Within ML-HSE, C30H20Cu4N2O16 in #2 is found to have an estimated band-gap energy of 3.6 eV.
Within ML-r²SCAN, Sr3SnOSe4 in #2 is found to have a mean linear CTE at 300 K of 16 ppm/K.
Mg3SnO5 in P21/c was studied in ML-r2SCAN+U, where its E_form equals -2.6 eV atom⁻¹.
Zn7CdSn7GeSb16 in #23 (temp. 300 K) was studied in ML-r2SCAN+rVV10, where its kL (no isotope scattering) equals 7 W/mK.
Within ML-r2SCAN+rVV10, K6TlBiSb4 in #4 is found to have a valence-band hole effective mass of 2.0 m_0.
Within ML-HSE, Ge2Ni5Sn2 in #12 is found to have an estimated band-gap energy of 0.0 eV.
The (001) surface of HfAl6Ni2Se3 in P1 was studied in ML-r2SCAN+D4, where its specific surface energy equals 0.2 J m-2.
SnPoSe in #33 was studied in ML-r2SCAN+rVV10, where its estimated band-gap energy equals 0.1 eV.
Ge26In68Si6 glass was studied in ML-r2SCAN with HSE06's shift (remark: a learned potential made the glass; this method failed a lab check), where its estimated Tauc bandgap Eg equals 0.5 eV.
Ba2HfReP5 in #62 was studied in ML-r²SCAN (remark: without LO-TO splitting), where its ω_max(Γ) equals 431 cm⁻¹.
O on S's site in WS2 in R3m (in the growth that favours it most) was studied in ML-r2SCAN+rVV10 with HSE06 band edges (remark: further charges may be stable), where its defect formation energy with EF halfway between the VBM and CBM equals 0.5 eV.
K2ZrAs2S6 in #147 was studied in ML-r2SCAN+rVV10, where its estimated band-gap energy equals 1.8 eV.
Within ML-HSE, W2SiO6 in #4 is found to have an estimated band-gap energy of 0.8 eV.
amorphous In2O3-SrO-GeO2-B2O3 (37.1 mol% SrO, 20 mol% GeO2 and 4.3 mol% B2O3, balance In2O3) was studied in ML-r²SCAN (remark: a learned potential made the glass), where its εs equals 13.
Sc2TaNbB8 in #2 was studied in ML-HSE, where its estimated band-gap energy equals 0.0 eV.
Interstitial Ni in Zn2Al2O5 in P21 was studied in an ML model of the study of a defect (r2SCAN, against HSE06's band edges) (remark: further charges may be stable), where its defect formation energy for a midgap Fermi level, minimized over the allowed atomic chemical potentials equals 1.9 eV.
La0.5Y0.5Al0.25Sc0.75O3/strontium zirconate on a (001) KTaO3 substrate was studied in an ML model of a dielectric-dependent hybrid with spin–orbit coupling (remark: this method failed a lab check), where its VBO (La0.5Y0.5Al0.25Sc0.75O3 − SrZrO3) equals 0.5 eV.
Within ML-r²SCAN, Ti2Cu2Pt(111) surface in #225 is found to have a specific surface energy of 1.9 J m-2.
Within ML-r²SCAN, RbAsSeO6 in #149 is found to have a valence-band hole effective mass of 11 m_0.
The (110) surface of In4PdGa in F-43m was studied in an ML model of the study of adsorption in HSE06+D4 (starting from r2SCAN's structures), where its H* adsorption energy ΔE_ads (hybrid DFT, HSE06+D4) equals 0.1 eV.
Within ML-r2SCAN+rVV10, Os(0001) on Nb2C(01−11) (anti-CdI2 structure) (remark: this method failed a lab check) is found to have an ideal work of separation (W_sep) of 4.8 J m-2.
Within ML-r²SCAN, V2Ir2InSb(001) surface in #122 (from the bulk band edges) is found to have an ionization potential of 4.4 eV.
Within ML-r2SCAN+rVV10, Y(0001) on LaInO3(001) (orthorhombic perovskite structure) (remark: this method failed a lab check) is found to have an ideal work of separation (W_sep) of 3.6 J m-2.
Within ML-r²SCAN, SrCoRhBi2 in P21/m is found to have an intrinsic resistivity at 300 K of 64 uOhm cm.
Within ML-r²SCAN, a film of Ca3Al on a-HfSiO4 (remark: a learned potential made the glass) is found to have an unrelaxed work of separation of 2.7 J m-2.
Al2SeSBr2 in #8 was studied in ML-r2SCAN+rVV10, where its me* equals 0.4 m_0.
Within ML-r2SCAN+rVV10 with HSE06 band edges, orthorhombic germanium selenide (001) covered by monoclinic HgCdO2 (100) is found to have a VBO (HgCdO2 − GeSe) of -1.6 eV.
Ti17O24N6 in #5 was studied in ML-r2SCAN+U, where its me* equals 5 m_0.
A Zr-on-Sc substitution (Zr(Sc)) in BaSc2PtO5 in #55 was studied in ML-r2SCAN with HSE06 band edges (remark: further charges may be stable), where its (+1/0) defect level above the top of the valence band equals 2.7 eV.
Within ML-r2SCAN+U, Sn2Co(PO4)2 in #4 (remark: without LO-TO splitting) is found to have an ω_max(Γ) of 1162 cm⁻¹.
BaCeAsN in F-43m was studied in ML-r2SCAN+rVV10, where its bulk modulus K equals 76 GPa.
Within ML-r2SCAN+rVV10, Ge(OH)N in #82 is found to have an E_form of -0.8 eV atom⁻¹.